Estimates from a network trained on simulations for real and hypothetical materials (not simulated directly):

compound	functional	remark	result
a-Ca₀.₇Si₀.₃O₀.₉₅N₀.₂₄ on top of 4H-SiC	ML-r2SCAN with hybrid band edges	a learned potential made the glass; this method failed a lab check	conduction-band offset ΔEc (Ca₀.₇Si₀.₃O₀.₉₅N₀.₂₄ relative to 4H-SiC) 0.25 eV
1L ZrSe₂ contacted by Rh(111)	ML-r2SCAN+rVV10 with HSE06 band edges	this method failed a lab check	n-SBH 0.41 eV
amorphous Al₀.₉Sr₀.₁O₀.₇₄N₀.₄₇	ML-r2SCAN+rVV10	a learned potential made the glass	density ρ 3.27 g/cm³
junction between In₀.₆₂₅Ga₀.₃₇₅As₀.₅₆₂₅Sb₀.₄₃₇₅ and In₀.₁₂₅Al₀.₈₇₅Sb on GaSb(110)	ML-HSE06+SOC	this method failed a lab check	conduction-band offset (In₀.₁₂₅Al₀.₈₇₅Sb minus In₀.₆₂₅Ga₀.₃₇₅As₀.₅₆₂₅Sb₀.₄₃₇₅) 1.07 eV